* Ta₃NiBiRa₃O₁₃ [#1]: ML-hybrid DFT (HSE06) estimated band gap 4.12 eV
* In₃CuY₃Ge₂(112̄1) surface [#189]: ML-DFT (r2SCAN) WF 3.91 eV
* In₀.₅₆₂₅Al₀.₄₃₇₅As₀.₃₇₅Sb₀.₆₂₅/In₀.₈₁₂₅Al₀.₁₈₇₅As₀.₆₈₇₅P₀.₃₁₂₅ interface (substrate: GaSb(001)): ML-HSE06+SOC (remark: this method failed a lab check) conduction band offset Ec(In₀.₈₁₂₅Al₀.₁₈₇₅As₀.₆₈₇₅P₀.₃₁₂₅) − Ec(In₀.₅₆₂₅Al₀.₄₃₇₅As₀.₃₇₅Sb₀.₆₂₅) -0.52 eV
* SrSiO₃ (101̄) (C2/c)/CdS (101̄0) (P6₃mc) interface: ML-r²SCAN+rVV10 with HSE06 band edges valence band offset Ev(SrSiO₃) − Ev(CdS) -2.07 eV
* VNbSiTe4 [P21/c]: ML-r²SCAN+rVV10 κL (avg., isotopically pure, 300 K, r2SCAN-BTE) 11.5 W m-1 K-1
* RhLaSbO [#129]: ML-DFT (r2SCAN) estimated band gap 0.00 eV
* antiperovskite PbLa₃C(110) surface: ML-DFT (r2SCAN) WF 2.18 eV
* Ca2LaY2SnBi3Se12 [Pnma], at 300 K: ML-r²SCAN+rVV10 isotopically pure κph 0.78 W m-1 K-1
* Al₄Sc₂Rb₃OF₁₉ [#1]: ML-DFT (r2SCAN) me* 33 m₀
* Mg3Al2Si3O12 [Ia-3d], Ga on Al's site: ML-DD-RSH-CAM (remark: further charges may be stable) (−/0) defect level above the top of the valence band 8.11 eV
* Tl (0001) (P6₃/mmc)/AgTaF₆ (001) (P4₂/mcm): ML-r²SCAN+rVV10 with HSE06 band edges (remark: this method failed a lab check) electron barrier height 1.69 eV
* In₂YN₃(101) surface [#36]: ML-r²SCAN+rVV10 ionization potential 4.46 eV